{"formula": "Nb2Cu2PtRh3", "sg": "I-42m", "xc": "ML-r2SCAN", "ρλ along the worst axis [×10⁻¹⁶ Ω m²]": 19.2}
{"formula": "Ba3Rh2Au2", "sg": "Cmmm", "xc": "ML-r2SCAN", "ρλ along the worst axis [×10⁻¹⁶ Ω m²]": 61}
{"formula": "IrMgP", "sg": "Pmn21", "xc": "ML-r2SCAN", "ρλ along the worst axis [×10⁻¹⁶ Ω m²]": 41.3}
{"formula": "ZrAu4Ga2", "sg": "R-3m", "xc": "ML-r2SCAN", "ρλ along the worst axis [×10⁻¹⁶ Ω m²]": 14.6}
{"formula": "Th3GaAl3", "sg": "C2/m", "xc": "ML-r2SCAN", "ρλ along the worst axis [×10⁻¹⁶ Ω m²]": 44.0}
{"formula": "LaGe3", "sg": "R-3m", "xc": "ML-r2SCAN", "ρλ along the worst axis [×10⁻¹⁶ Ω m²]": 19.3}
{"formula": "YNi12B6", "sg": "R-3m", "xc": "ML-r2SCAN", "ρλ along the worst axis [×10⁻¹⁶ Ω m²]": 15.0}
{"formula": "Sc5Fe6Cu20Ni9", "sg": "P4/mmm", "xc": "ML-r2SCAN", "ρλ along the worst axis [×10⁻¹⁶ Ω m²]": 32.9}
{"formula": "Ti3NiRh2Zn2In", "sg": "Amm2", "xc": "ML-r2SCAN", "ρλ along the worst axis [×10⁻¹⁶ Ω m²]": 30.9}
{"formula": "Sc3Ag4Sn4", "sg": "Immm", "xc": "ML-r2SCAN", "ρλ along the worst axis [×10⁻¹⁶ Ω m²]": 60}
{"formula": "SrSb3Se6", "sg": "Cccm", "xc": "ML-r2SCAN+rVV10", "ρλ along the worst axis [×10⁻¹⁶ Ω m²]": 147}
{"formula": "Y2Rh2Ir3B4", "sg": "Fmmm", "xc": "ML-r2SCAN", "ρλ along the worst axis [×10⁻¹⁶ Ω m²]": 33.0}
{"formula": "Ti3Ni4Zn7", "sg": "P3212", "xc": "ML-r2SCAN", "ρλ along the worst axis [×10⁻¹⁶ Ω m²]": 30.9}
{"formula": "Mn2Fe2Si13IrRh10", "sg": "Immm", "xc": "ML-r2SCAN", "ρλ along the worst axis [×10⁻¹⁶ Ω m²]": 54}
{"formula": "CaZn3Si2Pt2Rh15", "sg": "Pmm2", "xc": "ML-r2SCAN", "ρλ along the worst axis [×10⁻¹⁶ Ω m²]": 27.2}
{"formula": "Li9Ca2Mg3Nb3Sn", "sg": "R3m", "xc": "ML-r2SCAN", "ρλ along the worst axis [×10⁻¹⁶ Ω m²]": 61}
{"formula": "BaZrGa2", "sg": "P4/mmm", "xc": "ML-r2SCAN", "ρλ along the worst axis [×10⁻¹⁶ Ω m²]": 42.6}
{"formula": "Rh2In3", "sg": "Immm", "xc": "ML-r2SCAN", "ρλ along the worst axis [×10⁻¹⁶ Ω m²]": 19.2}
{"formula": "La2YTi3Al2Pd2", "sg": "C2/m", "xc": "ML-r2SCAN", "ρλ along the worst axis [×10⁻¹⁶ Ω m²]": 43.3}
{"formula": "La2NiZnSb", "sg": "P4/mmm", "xc": "ML-r2SCAN+rVV10", "ρλ along the worst axis [×10⁻¹⁶ Ω m²]": 26.7}
{"formula": "Mn2Ag3", "sg": "C2/m", "xc": "ML-r2SCAN", "ρλ along the worst axis [×10⁻¹⁶ Ω m²]": 21.1}
{"formula": "ErZn2", "sg": "I4/mmm", "xc": "ML-r2SCAN", "ρλ along the worst axis [×10⁻¹⁶ Ω m²]": 17.6}
{"formula": "Y2Fe2Rh15", "sg": "R-3m", "xc": "ML-r2SCAN", "ρλ along the worst axis [×10⁻¹⁶ Ω m²]": 16.4}
{"formula": "Zr2ZnAs", "sg": "R-3m", "xc": "ML-r2SCAN+rVV10", "ρλ along the worst axis [×10⁻¹⁶ Ω m²]": 19.9}